Learned estimates of DFT results for possibly hypothetical materials (not simulated directly).

When Cu$_3$Au(111)/B-ended VB$_2$(0001) (aluminium diboride type) is calculated with ML-r2SCAN+rVV10 (remark: this method failed a lab check), the work of separation is 3.11 J/m².
When Ni(001) on YOF(0001) (rhombohedral oxyfluoride structure) is calculated with ML-r2SCAN+rVV10 (remark: this method failed a lab check), the work of separation is 0.62 J/m².
When Cu(111)/RuO$_2$(100) (rutile type) is calculated with ML-r2SCAN+rVV10 (remark: this method failed a lab check), the work of separation is 1.90 J/m².
When Ni(111)/CoSi(110) (FeSi type) is calculated with ML-r2SCAN+rVV10 (remark: this method failed a lab check), the work of separation is 3.91 J/m².
When Ag(001)/YSi(111) (CrB type) is calculated with ML-r2SCAN+rVV10 (remark: this method failed a lab check), the work of separation is 1.89 J/m².
When Bi(0001) on OsO2(110) (rutile structure) is calculated with ML-r2SCAN+rVV10 (remark: this method failed a lab check), the work of separation is 1.20 J/m².
When Ba(110)/Zr-ended SrZrO$_3$(101) (orthorhombic perovskite type) is calculated with ML-r2SCAN+rVV10 (remark: this method failed a lab check), the work of separation is 1.29 J/m².
We ran ML-r2SCAN+rVV10 on Ta(110)/OsB$_2$(110) (ruthenium diboride type) (remark: this method failed a lab check) and found that its work of separation is 5.23 J/m².
When Al(001)/V-ended SrVO$_3$(001) (cubic perovskite type) is calculated with ML-r2SCAN+rVV10 (remark: this method failed a lab check), the work of separation is 2.00 J/m².
When W(110)/MgF$_2$(100) (rutile type) is calculated with ML-r2SCAN+rVV10 (remark: this method failed a lab check), the work of separation is 0.60 J/m².
When Ca(111)/OsB$_2$(210) (ruthenium diboride type) is calculated with ML-r2SCAN+rVV10 (remark: this method failed a lab check), the work of separation is 2.82 J/m².
We ran ML-r2SCAN+rVV10 on Au(001)/Ni$_2$B(101) (CuAl2 type) (remark: this method failed a lab check) and found that its work of separation is 3.08 J/m².
When Sb(0001)/TiSi-ended Ti$_5$Si$_3$(10$\bar{1}$1) (Mn5Si3 type) is calculated with ML-r2SCAN+rVV10 (remark: this method failed a lab check), the work of separation is 1.64 J/m².
We ran ML-r2SCAN+rVV10 on CuAu(101) on Ga-ended Ti2GaC(0001) (211 MAX structure) (remark: this method failed a lab check) and found that its work of separation is 2.70 J/m².
We ran ML-r2SCAN+rVV10 on CuZn(110)/SrF$_2$(111) (fluorite type) (remark: this method failed a lab check) and found that its work of separation is 0.40 J/m².
When CuZn(110)/TiSi(110) (FeB type) is calculated with ML-r2SCAN+rVV10 (remark: this method failed a lab check), the work of separation is 2.53 J/m².